Si0.94Y0.06O1.689N0.188 glass was studied in ML-DFT-r2SCAN (remark: a learned potential made the glass), where its formation energy equals -2.7 eV/atom. Within ML-DFT-r2SCAN, (SiO2)0.974(Y2O3)0.026 glass (remark: a learned potential made the glass) is found to have a formation energy of -3.0 eV/atom. Within ML-DFT-r2SCAN, amorphous Si58Ta42 oxide (remark: a learned potential made the glass) is found to have a formation energy of -2.9 eV/atom. Ga10Ge31Si5Te29Se25 glass was studied in ML-r2SCAN+D3 (remark: a learned potential made the glass), where its formation energy equals -0.1 eV/atom.